ML-r2SCAN+rVV10 with HSE06 band edges predicts that the WSi₂(001)/orthorhombic perovskite BaTiO₃(100) interface (remark: this method failed a lab check) has an electron barrier of 0.3 eV.
ML-DFT (r2SCAN) gives Pt₃CeO₈ (space group No. 10) a bulk modulus of 185 GPa.
ML-r2SCAN+rVV10 predicts that 2L-InOI (remark: this method failed a lab check) has a work of separation of 0.23 J/m².
ML-DFT (r2SCAN) gives Cs₄GeSe₄ (space group No. 218) a hole mass of 8 m_e.